- Ga0.25In0.75As–MgSe heterointerface grown on GaP0.375Sb0.625(001): ML-HSE06 + SOC (remark: this method failed a lab check) band offset VBM(In0.75Ga0.25As) − VBM(MgSe) 1.88 eV
- CdTe0.9375Se0.0625–Mg0.25Cd0.75Te heterointerface grown on ZnTe(001): ML-HSE06 + SOC (remark: this method failed a lab check) band offset VBM(CdSe0.0625Te0.9375) − VBM(Cd0.75Mg0.25Te) 0.14 eV
- In0.3125Ga0.6875As0.375Sb0.625–Ga0.125Al0.875Sb heterointerface grown on InAs(001): ML-HSE06 + SOC (remark: this method failed a lab check) band offset VBM(In0.3125Ga0.6875As0.375Sb0.625) − VBM(Al0.875Ga0.125Sb) 0.22 eV
- Ga0.875Al0.125P–In0.3125Al0.5625Ga0.125P heterointerface grown on GaAs(001): ML-HSE06 + SOC (remark: this method failed a lab check) band offset VBM(Al0.125Ga0.875P) − VBM(In0.3125Al0.5625Ga0.125P) 0.38 eV
- InP/Al0.625Ga0.375As on InP(001): ML-HSE06 + SOC (remark: this method failed a lab check) band offset VBM(InP) − VBM(Al0.625Ga0.375As) -0.28 eV
- Ga0.3125Al0.6875As–GaP0.1875As0.8125 heterointerface grown on GaAs(001): ML-HSE06 + SOC (remark: this method failed a lab check) band offset VBM(Al0.6875Ga0.3125As) − VBM(GaAs0.8125P0.1875) -0.34 eV
- GaAs0.9375Sb0.0625/GaAs0.4375P0.5625 on InP(001): ML-HSE06 + SOC (remark: this method failed a lab check) band offset VBM(GaAs0.9375Sb0.0625) − VBM(GaAs0.4375P0.5625) 0.15 eV
- Hg0.0625Cd0.9375S/GaSb on InP(001): ML-HSE06 + SOC (remark: this method failed a lab check) band offset VBM(Hg0.0625Cd0.9375S) − VBM(GaSb) -2.06 eV
- Ge/MgSe on GaAs(110): ML-HSE06 + SOC (remark: this method failed a lab check) band offset VBM(Ge) − VBM(MgSe) 2.24 eV
- In0.5Al0.5As/Al0.75Ga0.25Sb on GaAs0.125Sb0.875(001): ML-HSE06 + SOC (remark: this method failed a lab check) band offset VBM(In0.5Al0.5As) − VBM(Al0.75Ga0.25Sb) -0.54 eV
- In0.5Al0.1875Ga0.3125As/In0.5Al0.125Ga0.375As0.125Sb0.875 on InAs(001): ML-HSE06 + SOC (remark: this method failed a lab check) band offset VBM(In0.5Al0.1875Ga0.3125As) − VBM(In0.5Al0.125Ga0.375As0.125Sb0.875) -0.59 eV
- Al0.75In0.25N–In0.0625Al0.6875Ga0.25N heterointerface grown on GaN(0001): ML-HSE06 + SOC (remark: this method failed a lab check) band offset VBM(In0.25Al0.75N) − VBM(In0.0625Al0.6875Ga0.25N) 0.20 eV
- Ga0.4375In0.5625P–Al0.625Ga0.375As0.5Sb0.5 heterointerface grown on AlAs(001): ML-HSE06 + SOC (remark: this method failed a lab check) band offset VBM(In0.5625Ga0.4375P) − VBM(Al0.625Ga0.375As0.5Sb0.5) -0.81 eV
- Cd0.8125Zn0.1875Se–AlP heterointerface grown on InP(001): ML-HSE06 + SOC (remark: this method failed a lab check) band offset VBM(Zn0.1875Cd0.8125Se) − VBM(AlP) -0.20 eV
- GaP/Al0.375Ga0.625As0.25P0.75 on GaAs(001): ML-HSE06 + SOC (remark: this method failed a lab check) band offset VBM(GaP) − VBM(Al0.375Ga0.625As0.25P0.75) 0.15 eV
- AlSb0.5As0.5–GaSb0.5P0.5 heterointerface grown on AlAs0.875Sb0.125(001): ML-HSE06 + SOC (remark: this method failed a lab check) band offset VBM(AlAs0.5Sb0.5) − VBM(GaP0.5Sb0.5) -0.23 eV
- Ge–Ge0.15625Si0.84375 heterointerface grown on GaAs(110): ML-HSE06 + SOC (remark: this method failed a lab check) band offset VBM(Ge) − VBM(Si0.84375Ge0.15625) 0.51 eV
- InP–GaSb0.125As0.875 heterointerface grown on ZnSe(001): ML-HSE06 + SOC (remark: this method failed a lab check) band offset VBM(InP) − VBM(GaAs0.875Sb0.125) -0.51 eV
- Ga0.375Al0.625As–Zn0.5Mg0.5Se0.8125Te0.1875 heterointerface grown on InP(001): ML-HSE06 + SOC (remark: this method failed a lab check) band offset VBM(Al0.625Ga0.375As) − VBM(Zn0.5Mg0.5Se0.8125Te0.1875) 0.85 eV
- In0.0625Al0.3125Ga0.625As0.25P0.75/InP on InP(001): ML-HSE06 + SOC (remark: this method failed a lab check) band offset VBM(In0.0625Al0.3125Ga0.625As0.25P0.75) − VBM(InP) 0.30 eV
- GaSb0.5625P0.4375–Al0.6875In0.3125As heterointerface grown on InP(001): ML-HSE06 + SOC (remark: this method failed a lab check) band offset VBM(GaP0.4375Sb0.5625) − VBM(In0.3125Al0.6875As) 0.66 eV
- In0.25Ga0.75As0.3125Sb0.6875/InAs on InP(001): ML-HSE06 + SOC (remark: this method failed a lab check) band offset VBM(In0.25Ga0.75As0.3125Sb0.6875) − VBM(InAs) 0.54 eV
- GaAs0.5P0.4375Sb0.0625–InAs heterointerface grown on GaAs0.875P0.125(001): ML-HSE06 + SOC (remark: this method failed a lab check) band offset VBM(GaAs0.5P0.4375Sb0.0625) − VBM(InAs) -0.44 eV
- Ga0.5625In0.4375Sb–Ga0.875In0.125Sb heterointerface grown on GaSb(001): ML-HSE06 + SOC (remark: this method failed a lab check) band offset VBM(In0.4375Ga0.5625Sb) − VBM(In0.125Ga0.875Sb) 0.10 eV